Crystal	Space group	Method	Result
Nb₂VRu₅B₂	P4/mbm	ML-DFT-r2SCAN	formation enthalpy -0.54 eV per atom
Cu₂PtZrO₅	Cm	ML-DFT-r2SCAN	estimated Eg 0.81 eV
Pd₈SnGe₂ (131)	C2/m	ML-DFT-r2SCAN	r2SCAN-calculated adsorption energy E_ads for OOH 3.62 eV
CaMgCu₂Ge₂	P-3m1	ML-DFT-r2SCAN	bulk modulus K 74 GPa